Neural-network predictions for possibly hypothetical materials (not first-principles results):

[ML-DFT-r2SCAN] IrLa2Mg4Pt (Amm2, orthorhombic): elastic shear modulus = 27.3 GPa
[ML-r2SCAN+rVV10] BiS4Sb (P2_1, monoclinic), (101) facet: ionization potential = 5.88 eV
[ML-r2SCAN+rVV10] amorphous Hf53Si27Ti12La8 oxide (remark: a learned potential made the glass): volumetric mass density = 6.55 g/cm³
[ML-r2SCAN+rVV10 with HSE06 band edges] KTlGeSe3 (C2/m), Se vacancy, in the growth that favours it most (remark: further charges may be stable): formation energy for EF in the middle of the band gap = 0.77 eV
[ML-HSE06+SOC] interface of magnesium sulfide with AlAs1−xPx (x = 0.75), strained to AlP (001) (remark: this method failed a lab check): hole barrier from MgS into AlAs0.25P0.75 = -1.82 eV
[ML-DFT-r2SCAN] S4Sr3Zn (Pmn2_1, orthorhombic): bulk modulus K = 45.6 GPa
[ML-r2SCAN+rVV10] amorphous Al56Zr23Ni21 oxide (remark: a learned potential made the glass): volumetric mass density = 4.20 g/cm³
[ML-r2SCAN+rVV10] copper(100) covered by LuRh2(110), coincidence cell 3 (remark: this method failed a lab check): ideal work of separation = 3.43 J/m²
[ML-r2SCAN+rVV10] AlInAs2(100) [zincblende (110)] covered by hexagonal lanthanum(0001) (remark: this method failed a lab check): ideal work of separation = 2.05 J/m²
[ML-r2SCAN, without spin-orbit coupling, over all directions] ZnSiAs2 (zinc silicon arsenide) (I-42d, tetragonal): CBM effective mass = 0.35 m0
[ML-DFT-r2SCAN] CrMo3Si4 (Amm2, orthorhombic): bulk modulus K = 212 GPa
[ML-DFT-r2SCAN] Ti3TcRh2 (Pmm2): formation enthalpy = -0.78 eV/atom
[ML-r2SCAN+U] CoF15K2Li4Ni3 (Imma, orthorhombic) (remark: without LO-TO splitting): highest Γ-point phonon frequency = 607 cm^-1
[ML-r2SCAN+U] NbO (niobium monoxide) (P-62m, hexagonal): elastic shear modulus = 132 GPa
[ML-r2SCAN+rVV10] In3Y3ScTe8 (R-3m): plasma frequency = 1.69 eV
[ML-r2SCAN+U] Mo2Nb2O11 (R-3m, rhombohedral), (10-11) facet: γ_surf = 0.54 J/m²